Crystal; Space group; Case; Method; Remark; Result
monoclinic LaTiGaO5; Cm, #8; -; ML-r²SCANh; -; ε_s 31.0
monoclinic Fe4CoNi; C2/m, #12; -; ML-r²SCAN; -; ρ(300 K) 4.26 μΩ-cm
YZn2MoO6; P-1; (-231) surface; ML-r²SCAN; -; IP 4.58 eV
Zn/6H-SiC(000-1) Schottky junction; -; -; ML-r²SCAN with HSE06 band edges; this method failed a lab check; E_c − E_F at the interface 2.47 eV
hexagonal MoCuP2; P63/mmc, #194; -; ML-r²SCAN; -; shear elastic modulus 84 GPa
Mg3(TeO3)2Cl2; C2/m; Cl migration by the interstitial mechanism, charge: 1, path: the easiest; ML-HSE06 on a learned potential's paths; -; activation energy for migration 0.54 eV
yttrium silicon titanium oxide glass (Si/(Y+Si+Ti) = 0.32, Ti/(Y+Si+Ti) = 0.21); -; -; ML-r²SCAN; a learned potential made the glass; estimated energy gap including band tails 3.47 eV
monoclinic Lu2MgHfO6; P21/c, #14; -; ML-r²SCAN; -; shear elastic modulus 88 GPa
Ti2CO2; Pmn21; -; ML-HSE; -; estimated band gap 0.07 eV
triclinic ordered Ba2Si3.5Ge3.5O16; P1, #1; -; ML-GW (G₀W₀@r²SCAN); -; estimated band gap 7.14 eV
monoclinic CsHgAsO4; P21/m, #11; -; ML-HSE; -; estimated band gap 3.49 eV
triclinic CaPbZr2O6; P1, #1; -; ML-HSE; -; E_f -2.95 eV atom⁻¹
hexagonal Ru; P63/mmc, #194; manganese dissolved at low concentration; ML-r²SCAN; -; enthalpy of dissolution of the solute from its elemental form 0.14 eV
KCl(100) covered by CaAg(010); -; -; ML-r²SCAN+rVV10 with HSE06 band edges; this method failed a lab check; E_c − E_F at the interface 0.64 eV
TiN(001) deposited on PtSi(210); -; -; ML-r²SCAN+rVV10; this method failed a lab check; work of separation 1.64 J m⁻²
monoclinic La(HSeO3)(SeO3); Cc, #9; -; ML-r²SCAN and r²SCAN+rVV10; -; ε_s 9.0